A fitted model's guesses for materials that may not exist (not first-principles results).

triclinic La1 Mn1 O6 Sn1 Sr1 (P1, no. 1) by ML-r²SCAN+U and HSE06 → low-frequency dielectric constant 19.5
orthorhombic Al3 As2 Co1 Mn6 Ni6 (Pmm2, no. 25) by ML-r2SCAN meta-GGA → compression modulus 140 GPa